Surrogate-model predictions

LaBO$_{3}$(100)/NaMgF$_{3}$(010) was studied in ML-r²SCAN+rVV10, where its work of separation equals 1.04 J/m².
Pm-3m KNiF3(100) on Fm-3m NaCl(110) was studied in ML-r²SCAN+rVV10, where its work of separation equals 0.64 J/m².
Amm2 BaTiO3(100) on Fm-3m RbCl(100) was studied in ML-r²SCAN+rVV10, where its work of separation equals 0.49 J/m².
Fm-3m Yb(111) on Cmcm Nb2B3(111) was studied in ML-r²SCAN+rVV10, where its work of separation equals 2.64 J/m².
cubic ZnS(110)/Li$_{2}$AgSb(110) was studied in ML-r²SCAN+rVV10, where its work of separation equals 0.62 J/m².
R-3m Bi(01-12) on Pa-3 MgSe2(100) was studied in ML-r²SCAN+rVV10 (remark: this method failed a lab check: work of separation), where its work of separation equals 0.4 J/m².
Within ML-r²SCAN+rVV10, Pm-3m Ca3SnO(100) on I-42d AgInTe2(001) is found to have a work of separation of 1.47 J/m².
the Co(0001)–Ni$_{2}$Si(210) (Co2Si structure) interface was studied in ML-r²SCAN+rVV10 (remark: this method has passed no lab check, and failed one on pairs that react), where its work of separation equals 4.42 J/m².
MgI$_{2}$(0001)/ThCl$_{4}$(101) was studied in ML-r²SCAN+rVV10, where its work of separation equals 0.17 J/m².
Within ML-r²SCAN+rVV10, F-43m CdS(100) on R3m ZrCl2(0001) is found to have a work of separation of 0.27 J/m².
Be(0001) on BaWO4(101) (scheelite structure) was studied in ML-r²SCAN+rVV10 (remark: this method failed a lab check: a work of adhesion's change between two substrates), where its work of separation equals 0.44 J/m².
Nb$_{3}$Pt(100)/VRh$_{3}$(100) was studied in ML-r²SCAN+rVV10, where its work of separation equals 5.58 J/m².
Co$_{2}$Si(001)/Ag(111) was studied in ML-r²SCAN+rVV10, where its work of separation equals 2.56 J/m².
Fd-3m LaPt2(100) on Fm-3m CaSe(100) was studied in ML-r²SCAN+rVV10 (remark: this method failed a lab check: work of separation), where its work of separation equals 0.96 J/m².
Within ML-r²SCAN+rVV10, Pt$_{2}$Si(100)/BaMoO$_{3}$(110) is found to have a work of separation of 1.45 J/m².
I4/mmm Na2HgO2(110) on Pm-3m KMgF3(110) was studied in ML-r²SCAN+rVV10, where its work of separation equals 0.54 J/m².